Machine-learning estimates, not calculations

compound  method  remark  result
hexagonal WN(10-10) on top of cubic Ca(100)  ML-predicted r2SCAN+rVV10  -  ideal work of separation (W_sep) 2.16 J m⁻²
tetragonal Co2B(110) on top of bcc Li(110)  ML-predicted r2SCAN+rVV10  -  ideal work of separation (W_sep) 2.63 J m⁻²
TaN(10-10) [P-6m2] on top of rhombohedral CuAlO2(01-12)  ML-predicted r2SCAN+rVV10  this method failed a lab check: work of separation  ideal work of separation (W_sep) 2.07 J m⁻²
cubic InP(100) on top of tetragonal CdSnAs2(100)  ML-predicted r2SCAN+rVV10  -  ideal work of separation (W_sep) 1.37 J m⁻²
R-3 Mo3Te4(01-12) on Pm-3m YZn(100)  ML-predicted r2SCAN+rVV10  -  ideal work of separation (W_sep) 1.85 J m⁻²
Bi(0001)–α-cristobalite-type SiO2(111) interface  ML-predicted r2SCAN+rVV10  this method failed a lab check: a work of adhesion's change between two substrates  separation work 0.3 J m⁻²
Ca(001)–LaInO3(001) interface  ML-predicted r2SCAN+rVV10  this method failed a lab check: a work of adhesion's change between two substrates  separation work 2.4 J m⁻²
monoclinic CoGe(001) on top of TaN(11-20) [P-62m]  ML-predicted r2SCAN+rVV10  -  ideal work of separation (W_sep) 2.52 J m⁻²
rock-salt TbAs(100) on top of olivine-type BeAl2O4(010)  ML-predicted r2SCAN+rVV10  this method failed a lab check: work of separation  ideal work of separation (W_sep) 1.09 J m⁻²
F-43m GaP(111)A on Fd-3m Ge(111)  ML-predicted r2SCAN+rVV10  -  ideal work of separation (W_sep) 1.8 J m⁻²
L21 Co2FeAl(110) on top of L21 Co2MnGe(110)  ML-predicted r2SCAN+rVV10  -  ideal work of separation (W_sep) 5.5 J m⁻²
cubic ZrMo2(111) on top of orthorhombic Cu3Ge(100)  ML-predicted r2SCAN+rVV10  -  ideal work of separation (W_sep) 3.79 J m⁻²
Al(001)–Y2Si2O7(110) interface  ML-predicted r2SCAN+rVV10  this method failed a lab check: a work of adhesion's change between two substrates  separation work 0.92 J m⁻²
Ca(001)–tetragonal zirconia-type ZrO2(001) interface  ML-predicted r2SCAN+rVV10  this method failed a lab check: a work of adhesion's change between two substrates  separation work 1.53 J m⁻²
Pm-3m MgAu(110) on I41md NbP(101)  ML-predicted r2SCAN+rVV10  -  ideal work of separation (W_sep) 2.08 J m⁻²
trigonal ZrTe2(0001) on top of cubic ZrIr3(100)  ML-predicted r2SCAN+rVV10  -  ideal work of separation (W_sep) 1.86 J m⁻²